Estimates from a network trained on simulations for real and hypothetical materials:

When C₁₆H₂₈N₂O₁₀TiS₄ in No. 2 is calculated with ML-r2SCAN+rVV10 shifted to the HSE06 gap, the Δn(589 nm) is 0.39.
We ran ML-r2SCAN+U shifted to the HSE06 gap on Y₂FeRhO₆ in No. 1 and found that its Δn(589 nm) is 0.138.
When elpasolite Cs₂NaBiBr₆ is calculated with ML-r2SCAN+rVV10 shifted to the HSE06 gap, the Δn(589 nm) is 0.0072.
When K₂Ca(SeO₄)₂ in No. 166 is calculated with ML-r2SCAN shifted to the HSE06 gap, the Δn(589 nm) is 0.0133.
We ran ML-r2SCAN shifted to the HSE06 gap on NaLi₂CeSb₂ in No. 164 and found that its Δn(589 nm) is 0.224.
When RaSr₄S₅ in No. 71 is calculated with ML-r2SCAN+rVV10 shifted to the HSE06 gap, the Δn(589 nm) is 0.0046.
We ran ML-r2SCAN shifted to the HSE06 gap on NaAgGa2S4 in I-4 and found that its Δn(589 nm) is 0.050.
We ran ML-r2SCAN shifted to the HSE06 gap on TlSrLaNiO₅ in No. 12 and found that its Δn(589 nm) is 0.131.
We ran ML-r2SCAN+U shifted to the HSE06 gap on Sr2RuSnO6 in P21/c and found that its Δn(589 nm) is 0.39.
When trirutile CrTa₂O₆ in No. 136 is calculated with ML-r2SCAN+U shifted to the HSE06 gap, the Δn(589 nm) is 0.65.
When Na₃GaF₆ in No. 2 is calculated with ML-r2SCAN+U shifted to the HSE06 gap, the Δn(589 nm) is 0.0029.
We ran ML-r2SCAN shifted to the HSE06 gap on NaScAl3BH16 in Cmcm and found that its Δn(589 nm) is 0.036.